A machine-learned model estimated all of the following values to approximate the stated functional; they are not calculations or measurements. Some random noise has been added.

Our ML-predicted r2SCAN meta-GGA estimate of the relaxed separation energy per unit area for the Sr (111)/TiAl-terminated Ti3AlC (001) (antiperovskite structure) interface with N at an areal density of 5.1 nm^-2 (remark: not checked against measurements) is about 1.06 J/m².
For reference, the ML-predicted r2SCAN meta-GGA relaxed work of adhesion for Tl (0001) on ZrO2 (-111) (baddeleyite structure) with a sheet density of 1.3e15 B atoms per cm² where the two meet (remark: not checked against measurements) is 0.71 J/m².
Turning to Sb (0001) on TiSi2 (111) (C54 structure) with a sheet density of 1.3e15 S atoms per cm² between them (remark: this method has passed no lab check, and failed one on pairs that react), the ML-predicted r2SCAN+rVV10 separation energy per unit area (after relaxation, impurity kept on the side that minimizes the energy) amounts to 0.41 J/m².
Evaluating the work of adhesion (energy per area to part the interface into relaxed surfaces, leaving the impurity where the energy is lower) for Na (110) on TaB (111) (CrB structure) with H at a coverage of 1 ML where the two meet (remark: not checked against measurements) with ML-predicted r2SCAN meta-GGA gives 1.3 J/m².
When the K (110)/Hf-terminated HfB2 (0001) (aluminium diboride structure) boundary decorated with H at 2.00 monolayer coverage (remark: not checked against measurements) is treated with ML-predicted r2SCAN meta-GGA, the relaxed interfacial work of separation is about 0.5 J/m².
With the ML-predicted r2SCAN meta-GGA functional, the relaxed work of adhesion for the AgMg (110)/Mg-terminated MgB2 (0001) (aluminium diboride structure) stack with 2.2 atoms of S per square nanometre between the layers (remark: not checked against measurements) works out to 1.3 J/m².
Checked the ML-predicted r2SCAN meta-GGA impurity-modified work of separation for a layer of Pd (001) on a substrate of Si3N4 (0001) (β-silicon nitride structure) with 12.0 atoms of S per square nanometre sandwiched between them (remark: not checked against measurements) and got 0.7 J/m².
At the ML-predicted r2SCAN meta-GGA level, the relaxed interfacial work of separation for WO3 (001) (monoclinic tungsten trioxide structure) covered first with 12.9 atoms/nm² of O and then with Co (0001) (remark: not checked against measurements) is 0.1 J/m².
The ML-predicted r2SCAN meta-GGA value of the relaxed work of separation (impurity left on the energetically preferred surface) for the Ni (111)/PtCoO2 (01-12) (delafossite structure) boundary decorated with 1.2e15 atoms/cm² of Al (remark: not checked against measurements) is 3.4 J/m².
We consider V-terminated V3Si (001) (A15 structure) covered first with H at an areal density of 3.7 nm^-2 and then with Mg (0001) (remark: this method has passed no lab check, and failed one on pairs that react), for which the ML-predicted r2SCAN+rVV10 separation energy per unit area (after relaxation, impurity kept on the side that minimizes the energy) is 1.8 J/m².
The work of adhesion (energy per area to part the interface into relaxed surfaces, leaving the impurity where the energy is lower) that ML-predicted r2SCAN+rVV10 assigns to a layer of Ni (111) on a substrate of NiGe (210) (MnP structure) with an amount of C equivalent to 1/4 ML sandwiched between them (remark: this method has passed no lab check, and failed one on pairs that react) is 2.66 J/m².
The ML-predicted r2SCAN meta-GGA prediction for the relaxed separation work of W (110) on N-terminated TaN (10-12) (tungsten carbide structure) with 0.17 ML of S between them (remark: not checked against measurements) is 2.3 J/m².
At the ML-predicted r2SCAN+rVV10 level, the work of separation for the Pt (111)/TiO2 (110) (rutile structure) interface with 3.9 S atoms per square nanometre (remark: this method failed a lab check: a work of adhesion's change between two substrates) is 0.41 J/m².
For a system consisting of the Cu (111)/Sc-terminated ScB2 (0001) (aluminium diboride structure) stack with 1.3e15 atoms/cm² of C between the layers (remark: this method has passed no lab check, and failed one on pairs that react), the ML-predicted r2SCAN+rVV10 work of separation (relaxed, with the impurity staying on whichever surface gives the lower energy) is 2.40 J/m².
Using ML-predicted r2SCAN meta-GGA, we find that the relaxed separation work for the NiAl (110)/MoC (10-10) (tungsten carbide structure) stack with Cl at a coverage of 0.67 ML between the layers (remark: not checked against measurements) is 0.02 J/m².
Result for Bi (0001)/W-terminated W2B (001) (CuAl2 structure) with 1.4e15 S atoms per square centimetre between film and substrate (remark: not checked against measurements), ML-predicted r2SCAN meta-GGA level, interfacial work of separation (both surfaces relaxed, impurity retained by the one that binds it more strongly): 0.3 J/m².
Going by ML-predicted r2SCAN+rVV10, the relaxed separation energy per unit area for TiN (001) bonded to Ta-terminated Ta2AlC (0001) (211 MAX structure) with 10.2 atoms/nm² of Cr in between (remark: this method has passed no lab check, and failed one on pairs that react) should be about 3.6 J/m².
With the ML-predicted r2SCAN meta-GGA functional, the relaxed separation work for PtCoO2 (01-12) (delafossite structure) covered first with C at 5.8 atoms per nm² and then with Nb (110) (remark: not checked against measurements) works out to 2.5 J/m².
